Approximate values from a learned model for real and hypothetical materials (not first-principles results).

## Sr4Hf3Ge2O12 (P2/m)
ML-r2SCAN meta-GGA results
mh*: 1.2 m₀

## non-crystalline zirconium-yttrium-nitrogen (45 at.% Zr, 38 at.% Y and 17 at.% N)
ML-r2SCAN meta-GGA results
remark: a learned potential made the glass; the modulus is about 15% above a fully relaxed glass's
elastic modulus (E): 70 GPa

## non-crystalline Si27.8Mg6.5Ca1.8O63.9
ML-r2SCAN with HSE06's shift results
remark: a learned potential made the glass; this method failed a lab check
estimated band gap energy by the Tauc method: 6.7 eV

## HfO2/ReRu interface, with 7 O/nm² at the interface
ML-r2SCAN meta-GGA results
remark: a learned potential made the glass
work per unit area to separate the interface without relaxation: 2.2 J/m2

## amorphous As26Si9S53Se12
ML-HSE06 hybrid DFT results
remark: a learned potential made the glass
estimated electronic gap not counting tail states: 2.8 eV

## La6Al14Cd5P12S17 (P-1, no. 2)
ML-r2SCAN+rVV10 results
estimated bandgap: 1.7 eV

## Sc2Mg2Si2Te (R3m, no. 160)
ML-r2SCAN+rVV10 results
modulus of rigidity: 43 GPa

## Mn (Fm-3m, no. 225), single scandium impurity atom
ML-r2SCAN meta-GGA results
heat of solution with respect to the pure elemental solute: 0.1 eV

## DySbSe4 (P-1, no. 2), (001) face
ML-r2SCAN meta-GGA results
remark: 4f levels left out
valence band maximum below the vacuum level: 6.1 eV

## non-crystalline gallium-germanium-antimony-sulfur (11 at.% Ga, 28 at.% Ge, 15 at.% Sb and 46 at.% S)
ML-HSE06 hybrid DFT results
remark: a learned potential made the glass
estimated electronic gap not counting tail states: 1.9 eV

## Rb2HgZn2Se4 (C2/c, no. 15)
ML-HSE06 hybrid DFT results
estimated bandgap: 2.2 eV

## ordered In1.5Ga0.5O3 (Ia-3, no. 206), H in an interstitial position (H_i)
ML-HSE06 hybrid DFT results
remark: further charges may be stable
charge-state transition level (+1/0) referenced to the VBM: 2.7 eV

## GaTa3O9 (Pmma, no. 51), (110) face, from the bulk band edges
ML-HSE06 hybrid DFT results
valence band maximum below the vacuum level: 8.2 eV

## Dy7Ga7BIrPd7 (P6_3mc, no. 186)
ML-DFT (PBEsol) results
ρ(300 K): 103 μΩ cm

## C11H21NO7 (P2_1, no. 4)
ML-r2SCAN+rVV10 results
B0: 17 GPa

## Mg3Ni3(PO4)4 (C2, no. 5)
ML-r2SCAN+U results
remark: without LO-TO splitting
highest phonon wavenumber at q = 0 (without LO–TO splitting): 1159 cm-1

## K2Ca2US6 (C2/m, no. 12)
ML-r2SCAN+rVV10 results
electron effective mass m*: 21 m₀

## L21 Co2MnGe (110) deposited on orthorhombic YCuS2 (001)
ML-r2SCAN+rVV10 with HSE06 band edges results
remark: this method failed a lab check
n-type Schottky barrier height: 0.9 eV

## P-6m2 TaN(11-20) on P21/m PbTi3O7(100)
ML-r2SCAN+rVV10 with HSE06 band edges results
remark: this method failed a lab check
n-type Schottky barrier height: 0.4 eV

## TaMnIrAl (F-43m)
ML-r2SCAN meta-GGA results
mean linear CTE at 300 K: 6 ppm/°C

## Sr14Ce7Ru9O6 (P4mm)
ML-r2SCAN meta-GGA results
ρ(300 K): 68 μΩ cm

## non-crystalline B38Bi2O60
ML-r2SCAN+rVV10 results
remark: a learned potential made the glass
formation energy per atom: -2.5 eV per atom

## amorphous Si58Sr36Zr6 oxynitride with 36% N
ML-r2SCAN+rVV10 results
remark: a learned potential made the glass
mass density: 3.6 g cm⁻³

## Ba2S3 (C2/m, no. 12)
ML-r2SCAN+rVV10 results
mh*: 1.7 m₀

## Cd7CoIn22S40 (C2, no. 5)
ML-r2SCAN meta-GGA results
B0: 48 GPa

## V (110)–scheelite-structured PbWO4 (101) interface
ML-r2SCAN+rVV10 results
remark: this method failed a lab check
work of separation W_sep: 1.9 J/m2

## La0.5Bi0.5ScO3/NaSbO3 on AgTaO3(001)
an ML model of a dielectric-dependent hybrid + spin-orbit coupling results
remark: this method failed a lab check
conduction band discontinuity ΔEc (positive if higher in NaSbO3): -2.2 eV

## Na2Cr2NpS6 (C2/m, no. 12), (010) face
ML-r2SCAN meta-GGA results
valence band maximum below the vacuum level: 4.7 eV

## single-layer HfS2 on a PtTe2 electrode
ML-r2SCAN+rVV10 with HSE06 band edges results
remark: this method failed a lab check
n-type Schottky barrier height: 0.2 eV

## Pt (Fm-3m, no. 225), single manganese impurity atom
ML-r2SCAN meta-GGA results
heat of solution with respect to the pure elemental solute: -2.2 eV

## LiB (R-3m, no. 166), (0001) face
ML-r2SCAN meta-GGA results
CH3 adsorption energy (r2SCAN): 0.5 eV

## P6/mmm HfB2(0001) on Fm-3m ZrO2(111)
ML-r2SCAN+rVV10 with HSE06 band edges results
remark: this method failed a lab check
n-type Schottky barrier height: 0.8 eV